# Approximate values from a learned model (not calculations)

- LiCl (110)–Ga (010) interface: ML-r2SCAN+rVV10 (remark: this method failed a lab check) work of separation 0.34 J/m²
- Sc2NbC3 [Immm, no. 71]: ML-r2SCAN meta-GGA plasma frequency 4.68 eV
- ZnHPTeO6 [P2_1, no. 4]: ML-r2SCAN meta-GGA predicted band gap 4.10 eV
- Mn2Bi2S5 [P2/c, no. 13]: ML-r2SCAN+rVV10 predicted band gap 0.77 eV
- CaLa3Zn20Pd2Ru6 [Immm, no. 71]: ML-r2SCAN meta-GGA plasma frequency 3.02 eV
- Pmmn Cu3Al(100) on Fd-3m Ge(110): ML-r2SCAN+rVV10 with HSE06 band edges (remark: this method failed a lab check) electron barrier 0.58 eV
- Pm-3m PrHg(110) on Pmc21 AlGaN2(100) [wurtzite (11-20)], fit 2: ML-r2SCAN+rVV10 with HSE06 band edges (remark: this method failed a lab check; 4f levels left out) electron barrier 2.00 eV
- Mo2TcS3I [P-1, no. 2]: ML-r2SCAN+rVV10 shear modulus 33.5 GPa
- In0.75Ga0.25As0.9375Sb0.0625/In0.625Al0.375As on In0.625Al0.375As(001): ML-HSE06 + SOC (remark: this method failed a lab check) electron barrier from the first layer into the second 0.48 eV
- Mg8Ti3NbCO7N4 [P3m1, no. 156]: ML-r2SCAN meta-GGA predicted band gap 0.00 eV
- melt-quenched amorphous AlSiScTiOxNy (Al:Si:Sc:Ti = 53:23:18:6, O:N = 88:12): ML-HSE06 hybrid DFT (remark: a learned potential made the glass) predicted gap with tail states 4.08 eV
- In6Ga2SeS7 [Pm, no. 6]: ML-GW (G₀W₀@r2SCAN) predicted band gap 2.36 eV
- Sr4Ga4SnSe12 [P-421c], (100) surface, from the bulk band edges: ML-HSE06 hybrid DFT ionization energy 5.93 eV
- SiO2 with a CdPb overlayer: ML-r2SCAN meta-GGA (remark: a learned potential made the glass; this method failed a lab check) effective work function 3.89 eV
- BaSrS2 [P63/mmc], (11-20) surface: ML-r2SCAN meta-GGA ionization energy 4.30 eV
- argyrodite Ag8GeS6, Br substitutional on S: ML-HSE06 hybrid DFT (remark: further charges may be stable) transition level above valence band (+1/0) 1.56 eV